Machine-learning estimates, not calculations

Formula & Symmetry & Case & Functional & Result \\
\hline
diamond-cubic Ge & - & Te$_\text{Ge}$–Be$_\text{Ge}$ pair & ML-hybrid DFT (HSE06) & binding energy of the complex (p-type limit, E$_F$ = E$_v$, energy released on pairing) 1.35 eV \\
monoclinic HfO$_2$ & - & Na$_\text{i}$–W$_\text{Hf}$ pair & ML-estimated hybrid DFT (HSE06) & binding energy of the complex ((W$_\text{Hf}$–Na$_\text{i}$) (q = 0) formed from W$_\text{Hf}$ (q = -1) + Na$_\text{i}$ (q = +1), energy released on pairing) 0.54 eV \\
wurtzite AlN & - & P$_\text{Al}$–Br$_\text{N}$ pair & ML-hybrid DFT (HSE06) & binding energy of the complex ((Br$_\text{N}$–P$_\text{Al}$) (q = -2) formed from Br$_\text{N}$ (q = 0) + P$_\text{Al}$ (q = -2), energy released on pairing) 2.59 eV \\
HfSiO4 & I41/amd & Be on Si's site next to interstitial F & ML-predicted hybrid DFT (HSE06) & binding energy of the complex (neutral pair from neutral constituents, energy released on pairing) 1.92 eV \\
rutile GeO$_2$ & P4$_2$/mnm & P$_\text{Ge}$–Fe$_\text{Ge}$ pair & ML-estimated hybrid DFT (HSE06) & binding energy of the complex ((Fe$_\text{Ge}$–P$_\text{Ge}$) (q = 0) formed from Fe$_\text{Ge}$ (q = -1) + P$_\text{Ge}$ (q = +1), energy released on pairing) 0.69 eV \\
TiC & Fm-3m & Mg migration by the vacancy mechanism, rock-salt, on Ti's site, paired with a vacancy of Ti & surrogate DFT (r2SCAN) & migration barrier 4.9 eV \\
zinc blende GaSb & - & migration of the W interstitial, singly positive & ML-estimated DFT (r2SCAN) & migration barrier 0.99 eV \\
α-quartz SiO2 & P3221 & C on O's site next to interstitial O & ML-predicted hybrid DFT (HSE06) & binding energy of the complex ((C$_\text{O}$–O$_\text{i}$) (q = +1) formed from C$_\text{O}$ (q = +1) + O$_\text{i}$ (q = 0), energy released on pairing) 5.59 eV \\